Please note that all values here are machine-learned estimates of the indicated method's results, not actual calculations or measurements. Some random noise has been added.

Estimated hybrid DFT (HSE06) predicts the E_bind (neutral defects, positive = bound) for the Nb_i-Hf_i associate in magnesium monoxide (Fm-3m) to be 4.73 eV.
System: the Ge_Mo substitutional defect with Mn at a site normally held by Mo as its nearest neighbour in MoSe2 monolayer; functional: estimated hybrid DFT (HSE06); binding energy (separated minus paired, all defects neutral): 0.95 eV.
We consider an interstitial Al atom at the Ge (100) face beneath a layer of WSi2 (remark: an idealized interface), for which the estimated DFT (r2SCAN) best-site segregation energy is about -2.62 eV.
For the association energy (positive = bound) for neutral defects for the Sr-Hf pair (Sr(Si)–Hf(Si)) in Si-I, the estimated hybrid DFT (HSE06) value is about 2.05 eV.
Estimated DFT (r2SCAN) predicts the bulk-to-interface transfer energy (dopant energy at the best interface site minus that in the semiconductor) for Te on the Si sublattice at the ReSi/SiGe (100) interface (remark: an idealized interface) to be -2.6 eV.
In estimated DFT (r2SCAN), the relaxed separation work (lower of the values for leaving the impurity on the film or on the substrate) associated with the Cu (111)/rutile-type IrO2 (101) stack with an amount of O equivalent to 0.11 ML between the layers (remark: not checked against measurements) is 2.1 J/m^2.
The entry for Na at an interstitial site trapped by the dopant-decorated vacancy Be4V in diamond cubic Si (Fd-3m) records the estimated hybrid DFT (HSE06) incremental binding energy (separate cluster and interstitial minus the combined complex, all neutral) as 3.12 eV.
The estimated hybrid DFT (HSE06) binding energy (neutral pair from neutral constituents, isolated defects minus complex) for the complex formed by interstitial Al and Cd at a substitutional site in Ge (germanium) is 2.3 eV.
In this work, the segregation energy per dopant atom for W at an interstitial site at an interface site in the VSi2/Ge (110) stack (remark: an idealized interface) at the estimated DFT (r2SCAN) level is -3.6 eV.
Property: overall cluster binding energy (all species neutral, positive when more stable than the fully separated parts); system: the In3BeV complex in elemental silicon; estimated hybrid DFT (HSE06) value: 6.6 eV.
Result for the Mn interstitial at the Pd5In3/Si (111) interface (remark: an idealized interface), estimated DFT (r2SCAN) level, best-site segregation energy: about -1.64 eV.
